Ga<sub>24</sub>AgB<sub>7</sub>N<sub>32</sub> [No. 1] by ML-r2SCAN → effective hole mass 2.9 m_0
Re<sub>3</sub>Cs<sub>2</sub>S<sub>6</sub> [No. 15] by ML-r2SCAN → effective hole mass 2.0 m_0
BaMnS<sub>2</sub>O<sub>8</sub> [No. 148] by ML-r2SCAN+U → effective hole mass 7 m_0
HfK<sub>2</sub>Br<sub>5</sub>Cl [No. 107] by ML-r2SCAN+rVV10 → effective hole mass 1.3 m_0